Surrogate-model predictions

| Formula | Method | Remark | Result |
|---|---|---|---|
| Fddd TiSi2(001) on Fddd RuAl2(101) | surrogate r2SCAN+rVV10 | this method failed a lab check: work of separation | ideal work of separation (W_sep) 3.6 J m⁻² |
| film of cubic CoAl(100) on tetragonal AgInS₂(110) | surrogate r2SCAN+rVV10 | this method failed a lab check: work of separation | ideal work of separation (W_sep) 3.16 J m⁻² |
| film of hexagonal YB₂(10-11) on cubic Mo₃Ge(100) | surrogate r2SCAN+rVV10 | - | ideal work of separation (W_sep) 3.69 J m⁻² |
| Ni₂Si(101) (Co2Si structure)–Au(001) interface | surrogate r2SCAN+rVV10 | this method has passed no lab check, and failed one on pairs that react | separation work 2.96 J m⁻² |
| I-42m NiSi3P4(102) on Pnma LaInO3(100) | surrogate r2SCAN+rVV10 | - | ideal work of separation (W_sep) 1.48 J m⁻² |
| film of hexagonal Sr(0001) on orthorhombic PdP₂O₆(210) | surrogate r2SCAN+rVV10 | this method failed a lab check: work of separation | ideal work of separation (W_sep) 3.26 J m⁻² |
| Fm-3m HoAs(100) on R-3m RbLuSe2(11-20) | surrogate r2SCAN+rVV10 | this method failed a lab check: work of separation | ideal work of separation (W_sep) 0.68 J m⁻² |
| film of cubic Rh(110) on cubic ZrIr₃(100) | surrogate r2SCAN+rVV10 | - | ideal work of separation (W_sep) 5.22 J m⁻² |
| film of tetragonal NbP(101) on SnSe(100) (Pnma) | surrogate r2SCAN+rVV10 | this method failed a lab check: work of separation | ideal work of separation (W_sep) 1.07 J m⁻² |
| film of cubic Ca(111) on InSe(0001) (P6₃/mmc) | surrogate r2SCAN+rVV10 | this method failed a lab check: work of separation | ideal work of separation (W_sep) 1.82 J m⁻² |
| film of cubic LuS(100) on cubic PbTe(100) | surrogate r2SCAN+rVV10 | this method failed a lab check: work of separation | ideal work of separation (W_sep) 0.98 J m⁻² |
| film of orthorhombic NbB(111) on tetragonal TaNi₂(001) | surrogate r2SCAN+rVV10 | - | ideal work of separation (W_sep) 4.76 J m⁻² |